Surrogate-model predictions

α-quartz SiO2, Ca on Si's site next to interstitial O by ML-predicted HSE06 (remark: shallow levels aren't counted) -> -2/-4 thermodynamic level below the CBM 2.01 eV
zircon-type HfSiO4, single P atom replacing Si with Mg substituting for Hf as its nearest neighbour by surrogate HSE06 (remark: shallow levels aren't counted) -> energy of the -1/-3 transition below the conduction band bottom 0.96 eV
wurtzite AlN, complex of S substituting for N and Sb in place of one Al atom by surrogate HSE06 (remark: shallow levels aren't counted) -> +3/+1 thermodynamic level below the CBM 2.88 eV
HfZrO4 [Pc], nearest-neighbour configuration of substitutional Li on the Zr site and W substituting for Hf, an ordered alloy by ML-HSE06 (remark: shallow levels aren't counted) -> E_C − ε(-2/-3) 1.51 eV